Rough figures, taken from calculations and perturbed at random

Compound  Symmetry  System  Functional  Remark  Result
α-quartz SiO2  -  nearest-neighbour configuration of an extra O atom between lattice sites and S at a site normally held by O  approximate HSE06  -  reaction energy gain for S_O(0) + O_i(0) → S_O–O_i(0) 2.77 eV
diamond  -  Mg on the C sublattice immediately neighbouring the Mg_C substitutional defect  approximate HSE06  Mg_C–Mg_C(+2) is lower with its parts further apart; Mg_C–Mg_C(+2) may not be converged; a lower state of Mg_C–Mg_C(+2) may be missing  thermodynamic charge transition level (+2/-2) from the valence band 1.06 eV
α-GaN  -  carbon replacing a nitrogen atom next to sulfur on the nitrogen site  approximate HSE06  -  binding energy (positive if they attract) (C_N(-1) + S_N(+1) → C_N–S_N(0)) 0.59 eV
monoclinic HfO2  P21/c  1NN complex of a single O vacancy with the V_Hf defect  approximate HSE06  v_Hf–v_O(-4) may not be converged; v_Hf(-4) may not be converged  Fermi-level-dependent binding energy at the conduction band's bottom -0.07 eV